Estimates for ideal, clean interfaces

[estimated r2SCAN+rVV10] SrF2(111)–Mg(0001) interface (remark: this method failed a lab check: a work of adhesion's change between two substrates): interfacial cleavage energy = 0.31 J/m^2
[estimated r2SCAN+rVV10] D03 LaMg3(100) on a cubic Laves phase NdPt2(110) substrate: work of separation (WoS) = 2.99 J/m^2
[estimated r2SCAN+rVV10] P4/nmm WO3(001) on P-4m2 Si3Ge(112) [diamond structure (110)]: work of separation (WoS) = 1.5 J/m^2
[estimated r2SCAN+rVV10] Ca-terminated CaZrO3(010)–Be(0001) interface (remark: this method failed a lab check: a work of adhesion's change between two substrates): interfacial cleavage energy = 1.31 J/m^2
[estimated r2SCAN+rVV10] trigonal TiS2(0001) on an antifluorite K2Te(110) substrate: work of separation (WoS) = 0.36 J/m^2
[estimated r2SCAN+rVV10] cubic CsAu(110) on a cubic LaAlO3(110) substrate: work of separation (WoS) = 0.57 J/m^2
[estimated r2SCAN+rVV10] orthorhombic Ag2GeO3(010) on an orthorhombic PbO(100) substrate: work of separation (WoS) = 0.62 J/m^2
[estimated r2SCAN+rVV10] K-terminated KMgF3(001)–CoAl(110) interface (remark: this method failed a lab check: a work of adhesion's change between two substrates): interfacial cleavage energy = 0.3 J/m^2